Within ML-r2SCAN with HSE06's shift, non-crystalline Hf0.95Ti0.05OxNy (N/(N+O) = 0.11) (remark: a learned potential made the glass; this method failed a lab check) is found to have an estimated optical gap E_opt from Tauc extrapolation of 3.92 eV. Within ML-r2SCAN+rVV10 with HSE06 band edges, Ag2SiS3(10-1) covered by NbAs(101) (remark: this method failed a lab check) is found to have an Ec − EF at the interface of 1.01 eV. FeTaO4 (iron(III) tantalate) [C2/c] (at 300 K) was studied in ML-DFT (r2SCAN), where its isotopically pure κph equals 7.0 W/(m·K). Within ML-DFT (r2SCAN), the Mg3La/a-ZrO2 interface (remark: a learned potential made the glass) is found to have an unrelaxed work of adhesion of 2.57 J/m^2. La3Mn2Cu6Hg9 [Cm] was studied in ML-DFT (r2SCAN), where its rigidity modulus equals 23.8 GPa. the InGaAs (56.25% In)/In0.375Al0.125Ga0.5As interface on InAs(001) was studied in ML-HSE06 + spin-orbit coupling (remark: this method failed a lab check), where its electron barrier from In0.5625Ga0.4375As into In0.375Al0.125Ga0.5As equals 0.18 eV. A F_{Se} center in Mg2SbSe3S [P4] was studied in ML-DD-RSH-CAM (remark: further charges may be stable), where its ε(0/-1) − Ev equals 0.90 eV. Within ML-r2SCAN+rVV10 with HSE06 band edges, R-3m Al4C3(0001) on P63mc ZnS(0001)B [4H polytype], fit 2 is found to have a hole barrier from Al4C3 into ZnS of 1.31 eV. SiGe(110) covered by Fe3Si was studied in ML-r2SCAN with HSE06 band edges (remark: this method failed a lab check), where its Ec − EF at the interface equals 0.59 eV. Within ML-r2SCAN+rVV10, scandium tantalum aluminum sulfide (Sc6Ta10AlS7) [P6/mmm] is found to have a compression modulus of 147 GPa. non-crystalline Ba0.61Ge0.23Ca0.1B0.06O1.26 was studied in ML-r2SCAN+rVV10 (remark: a learned potential made the glass), where its material density equals 5.06 g/cm³. Within ML-hybrid DFT (HSE06), C5H5Ag2Cl2NS [P21/c] is found to have an estimated bandgap of 3.26 eV. SiGe(110) covered by V3Si was studied in ML-r2SCAN with HSE06 band edges (remark: this method failed a lab check), where its Ec − EF at the interface equals 0.60 eV. Within ML-r2SCAN+rVV10, the interface between Pt(001) and CuAl2-type Ta2B(101) (remark: this method failed a lab check) is found to have an interfacial cleavage energy of 5.68 J/m^2. cesium lithium scandium fluoride (Cs2LiScF6) [Fm-3m] was studied in ML-DFT (r2SCAN), where its formation energy equals -3.58 eV atom⁻¹. C6H5AlO6P2 [P21/c] was studied in ML-DFT (r2SCAN), where its average electron effective mass equals 6.0 m_e. Within ML-DFT (r2SCAN), amorphous Sc83Ta9As8 oxide (remark: a learned potential made the glass) is found to have a formation energy per atom (ΔEf) of -3.28 eV atom⁻¹. the In0.4375Al0.5625As0.25Sb0.75/InGaAs (62.5% In) interface on InP(001) was studied in ML-HSE06 + spin-orbit coupling (remark: this method failed a lab check), where its electron barrier from In0.4375Al0.5625As0.25Sb0.75 into In0.625Ga0.375As equals -0.96 eV. A neutral In vacancy in Sr4La3In14Ni3Ag2 [Pnma] (In-rich) was studied in ML-DFT (r2SCAN), where its defect formation energy equals 1.14 eV. non-crystalline Si0.63Na0.31B0.06O1.505 was studied in ML-r2SCAN+rVV10 (remark: a learned potential made the glass), where its formation energy per atom (E_form) equals -2.79 eV atom⁻¹. Within ML-r2SCAN+rVV10 with HSE06 band edges, CuScO2(10-10) covered by ScSb(100) (remark: this method failed a lab check) is found to have an Ec − EF at the interface of 1.36 eV. the Nb-Mn-Ga compound NbMnGa2 [P4/mmm] was studied in ML-DFT (r2SCAN), where its rigidity modulus equals 74 GPa. Within ML-DFT (r2SCAN), the Y-Hf-Zn compound Y3Hf2Zn3 [Immm] is found to have a compression modulus of 73 GPa. Within ML-DFT (r2SCAN), Ni alloyed with Sc (T = 400 K) is found to have a Gibbs free energy of grain boundary segregation of -1.00 eV.